Output of a DFT surrogate for real and hypothetical materials (not calculations):

| compound | symmetry | case | functional | ionization potential [eV] |
|---|---|---|---|---|
| BiP2O6F | P42/mcm | (112) surface, from the bulk band edges | ML-r²SCAN | 8.3 |